These calculated values have been blurred a little, so none is exact.

As for interstitial Hf (Hfᵢ) diffusion in hexagonal BN (charge state +2, unpaired electrons: 2), the E_m in the (0 0 1) plane with approximate DFT-HSE06 comes out at about 1.13 eV.
Evaluating the 3D migration barrier for Cl migration by the vacancy mechanism in ZrSiO4 (I41/amd, zircon-type, on O's site, paired with a vacancy of O, charge +3) with approximate DFT-HSE06 gives 3.1 eV.
When B migration by the interstitial mechanism in BeO (P63mc, wurtzite, charge +3) (remark: r2SCAN's barrier changed by +0.32 eV from the smaller supercell to the larger, so it may not be converged in the cell's size) is treated with approximate DFT-HSE06, the 3D migration barrier is about 1.80 eV.
The approximate DFT-r2SCAN data give the 3D migration barrier for vacancy-assisted diffusion of substitutional Sn on Ga sites in zinc-blende GaAs (charge state -2) as about 2.3 eV.
System: interstitial Pd (Pdᵢ) diffusion in wurtzite ZnO (charge state 0); functional: approximate DFT-HSE06; 3D migration barrier: about 1.22 eV.
The approximate DFT-HSE06 data give the E_m in the (0 0 1) plane for interstitial P (Pᵢ) diffusion in hexagonal La₂O₃ (charge state +5) (remark: The lowest form's or the saddle's largest moves, in the smaller cell and then in HSE06, add up to over 0.8 Å, so HSE06's value is less sure) as about 2.89 eV.
In this work, the [0 0 1] migration barrier for interstitial Co (Coᵢ) diffusion in orthorhombic Si₂N₂O (charge state +1, unpaired electrons: 2) at the approximate DFT-r2SCAN level is about 0.49 eV.
For the E_m in the (0 0 1) plane for vacancy-assisted diffusion of substitutional O on Si sites in 4H-SiC (charge state 0, unpaired electrons: 2) (remark: In r2SCAN the search met a form with two or more host atoms on other elements' sites, 5.6 eV under the path's top; The r2SCAN search in 96 sites also met a path whose top is at only about 6.6 eV; If the spin changes on the way, to 0 unpaired electrons, the barrier in r2SCAN could be as low as 5.44 eV; If the spin changes on the way, to 0 unpaired electrons, the barrier in HSE06 could be as low as 5.82 eV, or lower if opposite spins part; In r2SCAN, in the smaller cell, this record's own spin lies at only 6.23 eV at the highest saddle of the path with 0 unpaired electrons), the approximate DFT-HSE06 value is about 7.86 eV.
Here the 3D migration barrier for vacancy-assisted diffusion of substitutional Cd on Zn sites in wurtzite ZnO (charge state -2) is given by approximate DFT-r2SCAN as 1.50 eV.
For vacancy-assisted diffusion of substitutional Se on Te sites in zinc-blende ZnTe (charge state 0), the approximate DFT-r2SCAN 3D migration barrier is about 1.97 eV.
Modelling vacancy-assisted diffusion of substitutional Sb on Si sites in diamond-cubic Si (charge state +1) with approximate DFT-HSE06, one finds that the 3D migration barrier is 1.00 eV.
The 3D migration barrier obtained with approximate DFT-HSE06 for Mn migration by the interstitial mechanism in MgO (Fm-3m, rock-salt, charge +2, unpaired electrons: 5) is about 1.06 eV.
Question: For vacancy-assisted diffusion of substitutional Zr on Ga sites in wurtzite GaN (charge state -2), what is the 3D migration barrier in approximate DFT-HSE06? Answer: 2.41 eV.
In the case of interstitial Ca (Caᵢ) diffusion in zinc-blende ZnTe (charge state +2), the 3D migration barrier from approximate DFT-HSE06 is 1.57 eV.
Estimated [0 1 0] migration barrier for Ar migration by the interstitial mechanism in Al2O3 (C2/m, θ-phase, charge 0) (approximate DFT-r2SCAN): 0.59 eV.
The approximate DFT-r2SCAN prediction for the 3D migration barrier of interstitial Ru (Ruᵢ) diffusion in anatase TiO₂ (charge state +2) is about 2.1 eV.
What does approximate DFT-HSE06 give for the [0 1 0] migration barrier of Mn migration by the interstitial mechanism in Al2O3 (C2/m, θ-phase, charge 0, unpaired electrons: 3)? about 0.24 eV.
